amorphous Si85Al9Au6 oxide by ML-r²SCAN (remark: a learned potential made the glass) => formation energy per atom -2.84 eV atom⁻¹
SrCoGe (Pnma), neutral Ge vacancy, Ge-rich by ML-r²SCAN => E_f 2.73 eV